RhPtSb (space group F-43m), (111) surface | ML-RPBE | RPBE ΔE_ads(*H): -0.15 eV
TiN (001)–Hf-ended SrHfO3 (010) (orthorhombic perovskite structure) interface | ML-r²SCAN+rVV10 with HSE06 band edges | barrier height ΦBn: 1.50 eV